Estimates for ideal, clean interfaces

[ML-estimated r²SCAN+rVV10] cubic HfRu (110) on a tetragonal CuInS2 (110) substrate (remark: this method failed a lab check: work of separation): work of separation = 2.42 J/m²